{"formula": "hafnium scandium nitride HfSc₂N", "sg": "Cmmm", "xc": "ML-r2SCAN, quasi-harmonic to first order", "mean linear thermal expansion coefficient at 300 K from r2SCAN [10⁻⁶/K]": 6.9}